LiAlTe2 in I-42d, (101) surface by ML-r2SCAN+rVV10 => ionization potential 5.3 eV
ordered ZnSi0.75Ge0.25SbP(010) slab in P-1, triclinic by ML-r2SCAN+rVV10 => ionization potential 5.0 eV
NaNbN2 (sodium niobium nitride) in P3, trigonal, (11-20) surface plane by ML-r2SCAN+rVV10 => ionization potential 4.0 eV
C2H4AgN5O5 in Cc, (010) surface by ML-r²SCAN => ionization potential 6.1 eV
PbHfIr2O6 (lead hafnium iridium oxide) in Cmcm, orthorhombic, (001) surface plane by ML-r²SCAN => ionization potential 3.1 eV
Mg3S2Se(100) slab in Cmc2_1, orthorhombic by ML-r2SCAN+rVV10 => ionization potential 6.8 eV
CaGa2As2 in P63/mmc, (10-11) surface by ML-r²SCAN => ionization potential 3.5 eV
MgV2O6 (magnesium vanadium oxide) in P-1, triclinic, (11-1) surface plane by ML-r2SCAN+U+rVV10 => ionization potential 8.4 eV
Cd3MgBe2S6 in I-42d, (106) surface by ML-r2SCAN+rVV10 => ionization potential 6.5 eV
LiAlO2 (lithium aluminum oxide) in Pna2_1, orthorhombic, (100) surface plane by ML-r²SCAN => ionization potential 5.8 eV
MgCdSe2 in Pna21, (110) surface by ML-r2SCAN+rVV10 => ionization potential 6.3 eV
KBiS2 (potassium bismuth sulfide) in Fdd2, orthorhombic, (010) surface plane by ML-r²SCAN => ionization potential 4.7 eV